Properties predicted by machine learning for real and hypothetical materials (not simulated directly).

tetragonal TiSb2(101) on top of cubic InAs(110) was studied in ML-r2SCAN+rVV10 with HSE06 band edges (remark: this method failed a lab check), where its n-type Schottky barrier equals -0.37 eV.
fcc Pt(110) on top of tetragonal Cu2CdSnS4(001) was studied in ML-r2SCAN+rVV10 with HSE06 band edges (remark: this method failed a lab check), where its n-type Schottky barrier equals 0.24 eV.